Machine-learning estimates for real and hypothetical materials (not calculations)

Calculations on a titanium nitride (001)/ceria (110) stack with ML-r2SCAN+rVV10 with HSE06 band edges yield an electron Schottky barrier of 0.72 eV.
Calculations on Sn2As2S6 [R-3] with ML-G0W0 with spin-orbit coupling yield an estimated energy gap of 1.28 eV.
With ML-r2SCAN meta-GGA, we obtain for Y5Si3/diamond (001) an interfacial energy of 3.45 J m⁻².
With ML-r2SCAN with HSE06 band edges, we obtain for trimolybdenum silicide/AlGaN2 (10-10) (remark: this method failed a lab check) an electron Schottky barrier of 1.75 eV.
Calculations on Sc2O [P4/nmm] with ML-r2SCAN+rVV10 yield an E_f of -2.20 eV per atom.
Calculations on Zr2Ti2NbBi4 [P3] with ML-r2SCAN meta-GGA yield an E_f of -0.28 eV per atom.
With ML-HSE06 hybrid DFT, we obtain for SrYCuSe2S [Cmcm] an electronic dielectric constant of 6.18.
Calculations on amorphous boron silicon aluminum oxide (Si/(B+Si+Al) = 0.23, Al/(B+Si+Al) = 0.18) with ML-r2SCAN meta-GGA (remark: a learned potential made the glass) yield a static dielectric constant of 3.98.
With ML-HSE06 with spin–orbit coupling, we obtain for In0.0625Ga0.9375As/AlAs0.75P0.125Sb0.125 on In0.3125Al0.6875P(110) (remark: this method failed a lab check) an Ec(second layer) - Ec(first layer) of -0.19 eV.
Calculations on amorphous SiSrAlON (29.5 at.% Si, 4.5 at.% Sr, 3.4 at.% Al, 50.7 at.% O and 11.9 at.% N) with ML-r2SCAN meta-GGA (remark: a learned potential made the glass) yield a formation energy per atom (ΔEf) of -2.58 eV per atom.
Calculations on LiAlZnWO6 [P2_1] with ML-r2SCAN meta-GGA yield a modulus of rigidity of 79 GPa.
With ML-r2SCAN+rVV10 with HSE06 band edges, we obtain for a vacant selenium site (Va_Se) in In4SnSe7 [Pc] (under the most favorable growth conditions for the defect) (remark: further charges may be stable) a defect formation energy with EF halfway between the VBM and CBM of 0.95 eV.
Calculations on a (31-1)-oriented Sc8BeFe4B7Ru20 surface [C2/m] with an ML model of the study of adsorption in HSE06+D4 (starting from r2SCAN's structures) yield an adsorption energy of fluorine from HSE06 with the D4 dispersion correction of -2.06 eV.
Calculations on Na2Bi2SiTi2O10 [P2_1/c] with ML-r2SCAN+rVV10, without spin-orbit coupling, averaged at 300 K, over all directions yield an average effective mass of holes of 4.5 m0.
With ML-r2SCAN meta-GGA, we obtain for Sr3AlSb2P [Cmce] an electronic dielectric constant of 8.6.
Calculations on SnP2Se6 [R3] with ML-HSE06 hybrid DFT yield an electronic dielectric constant of 7.59.
With ML-r2SCAN+rVV10, we obtain for P63/mcm Hf5Al3N(10-10) on Ibam SiSe2(010) (remark: this method failed a lab check) a work of interfacial separation of 1.27 J m⁻².
With ML-r2SCAN meta-GGA, we obtain for the (120) surface of ZnIn3Al3SnN8 [P1] (from the bulk band edges) an E_vac − E_VBM of 5.65 eV.
With ML-r2SCAN+rVV10, we obtain for hafnium (0001)/barium tritelluride (101), coincidence cell 2 (remark: this method failed a lab check) a work of interfacial separation of 2.65 J m⁻².
Calculations on a-Be0.6Ge0.4O1.2N0.13/monolayer tungsten disulfide with ML-r2SCAN with hybrid band edges (remark: a learned potential made the glass; this method failed a lab check) yield an Ec(insulator) - Ec(semiconductor) of 1.20 eV.
Calculations on Ti4CP2N [P-3m1] with ML-r2SCAN meta-GGA yield a bulk elastic modulus of 200 GPa.
With ML-r2SCAN+rVV10, we obtain for the lead (110)/monolayer MoSSe (S side down) junction a rigid work of separation of 0.48 J m⁻².
With ML-r2SCAN+rVV10 with HSE06 band edges, we obtain for an oxygen-on-arsenic substitution (O_As) in silicon arsenide [C2/m] (under the most favorable growth conditions for the defect) (remark: further charges may be stable) a defect formation energy with EF halfway between the VBM and CBM of 2.59 eV.
Calculations on amorphous Zr61Ba21Zn13Ti5 oxide with ML-r2SCAN with HSE06's shift (remark: a learned potential made the glass; this method failed a lab check) yield an estimated E_Tauc of 4.92 eV.